According to ML-r2SCAN+rVV10, cubic AlAs(110)/monoclinic Te₂O₅(001) (remark: this method failed a lab check) has a work of separation of 1.36 J/m². According to ML-r2SCAN+rVV10, hexagonal Ho(101̄1)/orthorhombic SrZnO₂(100), fit 2 (remark: this method failed a lab check) has a work of separation of 2.61 J/m². At the ML-r2SCAN+rVV10 level, cubic CdF₂(111)/cubic BN(100), fit 2 (remark: this method failed a lab check) shows a work of separation of 2.21 J/m². At the ML-r2SCAN+rVV10 level, monoclinic TaSe₃(001)/hexagonal MoSe₂(0001) (remark: this method failed a lab check) shows a work of separation of 0.29 J/m². According to ML-r2SCAN+rVV10, P63/mmc MoTe2(0001) on Fm-3m YSe(100) (remark: this method failed a lab check) has a work of separation of 0.79 J/m². According to ML-r2SCAN+rVV10, cubic Co₂MnAl(110)/orthorhombic Co₂Si(101), fit 4 (remark: this method failed a lab check) has a work of separation of 4.90 J/m². At the ML-r2SCAN+rVV10 level, cubic ThTe(110)/orthorhombic K₂S₃(010) (remark: this method failed a lab check) shows a work of separation of 2.35 J/m². According to ML-r2SCAN+rVV10, I-42d ZnSnSb2(101) on R-3 CrGeTe3(0001) (remark: this method failed a lab check) has a work of separation of 0.26 J/m². At the ML-r2SCAN+rVV10 level, cubic HfMo₂(110)/rhombohedral CdCN₂(112̄0) (remark: this method failed a lab check) shows a work of separation of 2.95 J/m². At the ML-r2SCAN+rVV10 level, hexagonal C(0001)/tetragonal CuAlTe₂(110) (remark: this method failed a lab check) shows a work of separation of 0.21 J/m². According to ML-r2SCAN+rVV10, tetragonal TaP(103)/cubic C(100), fit 4 (remark: this method failed a lab check) has a work of separation of 3.12 J/m². According to ML-r2SCAN+rVV10, monoclinic Y₂Si₂O₇(010)/cubic Cs₂PbCl₆(111) (remark: this method failed a lab check) has a work of separation of 0.62 J/m².